| crystal | theory | valence offset (film less substrate) [eV] |
|---|---|---|
| ThO2(111) (Fm-3m)/La2Zr2O7(110) (Fd-3m) junction | ML-r²SCAN+rVV10 with HSE06 band edges | 0.10 |
| SrN2O6(110) (Pa-3)/SrO(100) (Fm-3m) junction | ML-r²SCAN+rVV10 with HSE06 band edges | -3.53 |